Machine-learning estimates, not calculations

[estimated r²SCAN+rVV10] P-Ti3AlC (110) on top of rhombohedral Ba3W2O9 (01-12) (remark: this method failed a lab check: work of separation): work of separation per unit area = 2 J/m2
[estimated r²SCAN+rVV10] rhombohedral LiPb (01-12) on top of cubic TaIr3 (111): work of separation per unit area = 2.5 J/m2
[estimated r²SCAN+rVV10] P-3m1 Zr5Te6(10-10) on Pbcn Mo2C(101): work of separation per unit area = 2.7 J/m2
[estimated r²SCAN+rVV10] tetragonal TaO2 (110) on top of hexagonal Hf (0001): work of separation per unit area = 3.6 J/m2
[estimated r²SCAN+rVV10] zircon TbVO4 (100) on top of rhombohedral Tl2O (0001): work of separation per unit area = 0.4 J/m2
[estimated r²SCAN+rVV10] Pm-3m Ni3Si(110) on Pm-3m NdHg(111): work of separation per unit area = 3.3 J/m2
[estimated r²SCAN+rVV10] V (110) coating on MgO (110) (rock salt structure) (remark: this method failed a lab check: a work of adhesion's change between two substrates): interface separation energy = 2.9 J/m2
[estimated r²SCAN+rVV10] tetragonal K2PdCl4 (001) on top of cubic NaF (100): work of separation per unit area = 0.2 J/m2
[estimated r²SCAN+rVV10] tetragonal NbPd3 (001) on top of tetragonal LiOH (001) (remark: this method failed a lab check: work of separation): work of separation per unit area = 0.7 J/m2
[estimated r²SCAN+rVV10] tetragonal MnIr (112) on top of cubic LaRh2 (100): work of separation per unit area = 3.8 J/m2
[estimated r²SCAN+rVV10] Pnma CaTiO3(010) on Fm-3m HoN(100): work of separation per unit area = 1.7 J/m2
[estimated r²SCAN+rVV10] Cmce Ga(111) on P63/mmc Zn(0001): work of separation per unit area = 1.2 J/m2